These calculated values have been blurred a little, so none is exact

{"formula": "monoclinic HfO2", "sg": "P21/c", "case": "Si on Hf's site next to Y on Hf's site", "xc": "approximate DFT-HSE06", "remark": "some electrons of Si_Hf–Y_Hf(-2) may be the host's own", "binding energy of the complex for Si_Hf (q = -1) + Y_Hf (q = -1) → (Si_Hf-Y_Hf) (q = -2) (> 0 is attractive) [eV]": 0.6}